Surrogate-model predictions

beta-silicon nitride, Lu(Si)-P(N) complex | ML-estimated HSE06 | complex binding energy (energy released on pairing) for (Lu(Si)–P(N)) (q = 0) from Lu(Si) (q = -1) + P(N) (q = +1) 1.08 eV